Estimated by a model fitted to DFT

{"compound": "copper(100) [Fm-3m] on NdCuS₂(001) [P2₁/c]", "method": "ML-estimated r2SCAN+rVV10", "remark": "this method failed a lab check: work of separation", "interface separation energy [J/m²]": 1.3}